| Crystal | Space group | Method | Effective mass of holes in the c direction [mₑ] |
|---|---|---|---|
| CoAs₂O₆ | No. 64 | ML-r2SCAN+U+rVV10 | 10.4 |
| ordered CsAl₁.₅Ga₁.₅Te₁.₅S₄.₅ | No. 13 | ML-r2SCAN+rVV10 | 1.42 |
| ordered AlSb₀.₃₇₅As₀.₃₇₅P₀.₂₅ | No. 160 | ML-r2SCAN+rVV10 | 3.4 |
| CsS₃Br₂ | No. 2 | ML-r2SCAN+rVV10 | 1.88 |
| CeHg₂F₈ | No. 121 | ML-r2SCAN meta-GGA | 6.0 |
| Be3Hg3S2O4 | Pmn21 | ML-r2SCAN+rVV10 | 1.82 |
| Ca₅Si₂As₆ | No. 55 | ML-r2SCAN+rVV10 | 0.234 |
| Eu₆TeO₁₂ | No. 148 | ML-r2SCAN meta-GGA | 8.3 |
| Rb₃SiF₇ | No. 14 | ML-r2SCAN meta-GGA | 20.2 |
| Mo₃TeBr₇ | No. 14 | ML-r2SCAN+U+rVV10 | 5.1 |
| TiMoS₄ | No. 8 | ML-r2SCAN+rVV10 | 1.46 |
| Sr3CaZnHgAs2Pb2 | Cmc21 | ML-r2SCAN+rVV10 | 0.59 |